Output of a DFT surrogate:

According to ML-DFT (r2SCAN), Hf9Ni9Ge13Ir2F6 in P-1 has a free-carrier plasma frequency of 1.91 eV.